{"compound": "Ge6Te3S2O", "space_group": "P222_1", "system": "(201) surface", "method": "ML-r2SCAN+rVV10", "surface energy [J/m²]": 0.32}
{"compound": "Nd3Hf7Sn7W7Se46", "space_group": "C2", "system": "(11-1) surface", "method": "ML-DFT (r2SCAN)", "surface energy [J/m²]": 0.28}
{"compound": "Sr2Nb2O7", "space_group": "P2_1", "system": "(001) surface", "method": "ML-DFT (r2SCAN)", "surface energy [J/m²]": 0.76}
{"compound": "Ba2Al3AuSb4", "space_group": "P-4m2", "system": "(111) surface", "method": "ML-r2SCAN+rVV10", "surface energy [J/m²]": 0.58}